Values estimated by a neural network (not calculations)

* V6CrAu2 intermetallic [P-3m1, trigonal]: ML-DFT-r2SCAN colour CIELAB (L*) 81
* platinum aluminum silicide Pt2AlSi [P4mm, tetragonal]: ML-DFT-r2SCAN colour CIELAB (L*) 73
* La4GeZr2S [Imma, orthorhombic]: ML-r2SCAN+rVV10 colour CIELAB (L*) 78
* CaMoAl2 intermetallic [P4/mmm, tetragonal]: ML-DFT-r2SCAN colour CIELAB (L*) 76